Source of all values: a machine-learned model estimating the named method's output, not calculations or measurements. Some random noise has been added.

Going by estimated r2SCAN, the segregation energy for one Se atom in place of a host Si atom sitting between the Mo3Ge (A15) film and the Si(110) surface (remark: an idealized interface) should be -2.1 eV.
The pair binding energy (neutral charge states, negative if unbound) obtained with estimated HSE06 for the defect formed when the Al vacancy captures one H atom in an interstitial position in AlAs (F-43m) is about 2.9 eV.
The estimated r2SCAN+rVV10 result for the work of separation after relaxation of N-ended ε-Fe2N-type Ta2N(11-21) coated with Ag(111), with 6.9e14 Zr atoms per square centimetre at the boundary (remark: this method has passed no lab check, and failed one on pairs that react) is 2.6 J/m2.
As for a single Cr atom replacing Ge in the first coordination shell of one Zn atom in place of a host Si atom in SiGe, ordered as zinc blende (the real alloy is random), the pair binding energy (energy of the isolated neutral defects minus that of the neutral pair) with estimated HSE06 comes out at 0.1 eV.
The estimated r2SCAN result for the segregation energy (negative when the best interface site is more stable than a site inside the semiconductor) of a single Sb atom replacing Ge sitting between the Sn film and the Ge(001) surface (remark: an idealized interface) is -1.0 eV.
The defect binding energy (pair and separate parts all uncharged, positive means bound) for the nearest-neighbour pair of substitutional Ta and the Cr-on-Si substitution in Si (Fd-3m), according to estimated HSE06, is 2.6 eV.
The estimated HSE06 prediction for the defect-pair binding energy of Hf at an interstitial site directly beside a single Cl interstitial in La2O3 (P-3m1) (remark: all defects neutral) is 4.18 eV.
Here the relaxed separation work (lower of the values for leaving the impurity on the film or on the substrate) for CuZn(110) deposited over S at an areal density of 4.4 nm^-2 on K2NiF4-type Sr2TiO4(001) (remark: not checked against measurements) is given by estimated r2SCAN as 0.3 J/m².
Estimated HSE06 predicts the defect binding energy (pair and separate parts all uncharged, positive means bound) for the first-neighbour pair formed by the Na_i defect and substitutional Na in Si (Fd-3m) to be 1.84 eV.
If you need the interfacial dopant segregation energy for one Pd atom in an interstitial position at the boundary between Ge(110) and a film of Rh (remark: an idealized interface), estimated r2SCAN gives -2.2 eV.
Based on estimated r2SCAN, the film-substrate work of separation (including relaxation, with the impurity remaining on the surface where it is more stable) for Rh(111) bonded to CaCO3(10-14) (calcite structure) with a sheet density of 1.1e15 Mg atoms per cm² in between (remark: not checked against measurements) is estimated at 0.4 J/m².
For Nb(110) on LaOCl(001) (matlockite structure) with O at a coverage of 0.89 ML trapped beneath the film (remark: this method failed a lab check: a work of adhesion's change between two substrates), the relaxed separation work at the estimated r2SCAN+rVV10 level of theory is 0.7 J/m2.
Here the segregation energy per dopant atom for an extra N atom between lattice sites in the interfacial region of TaS2/Si(001) (remark: an idealized interface) is given by estimated r2SCAN as -0.7 eV.
Entry for Rh(001) on rhombohedral trifluoride-type AlF3(10-10) with 12.5 atoms of Ti per square nanometre between them (remark: not checked against measurements): estimated r2SCAN work of separation after relaxation = 1.1 J/m2.
Turning to the Ba_Ca substitutional defect paired with the Na interstitial at nearest-neighbour distance in CaF2 (Fm-3m), the estimated HSE06 defect-pair binding energy (all species neutral, positive for attraction) amounts to 1.2 eV.
For an extra Li atom between lattice sites attached to a vacancy decorated with one S on adjacent substitutional sites in silicon, we find the estimated HSE06 neutral-interstitial binding energy to be 1.6 eV.
If estimated r2SCAN is used for Zn at a site normally held by Si sitting between the Mo film and the Si(110) surface (remark: an idealized interface), the resulting bulk-to-interface segregation energy is -2.1 eV.
Next is AgMg(110)/IrO2(100) (rutile structure) with 5.9e14 S atoms per square centimetre between film and substrate (remark: not checked against measurements), where estimated r2SCAN puts the impurity-modified work of separation at 2.1 J/m2.
